Estimates, from a fitted model

For each compound: ML-estimated band gap [eV]; ML-estimated polycrystalline shear modulus [GPa]; ML-estimated formation enthalpy per atom [eV/atom]; ML-estimated static dielectric constant
Cd3AsSe4I: 2.14 13.5 -0.49 14
Na3Se4WCl: 2.61 7.9 -1.07 7.0
Mg3GdScO6: 5.67 85 -3.43 15
CoCuSe2: 0.29 27.3 -0.33 15
Na2GdBi2IO5: 2.62 24.8 -1.96 16
Na4ZnSeO6: 3.77 26.1 -1.71 7.9
TmTe6O8: 2.67 28.1 -1.39 16
BaTcO3: 1.18 78 -2.46 30
GeS0.93Se0.07: 1.57 22.1 -0.35 20
LiTbZr3GeO10: 5.13 77 -3.34 20
K2Cd3(GeS4)2: 2.91 13.5 -0.87 9
Fe3Re4As6Se4S3: 0.54 63 -0.36 22
SrNbNSe2: 1.06 33.4 -1.39 31
NaGeCl3: 4.04 6.5 -1.39 7.7
MnPb2O5: 1.37 44.3 -1.44 31
KCuP (P-62m): 1.30 19.9 -0.40 11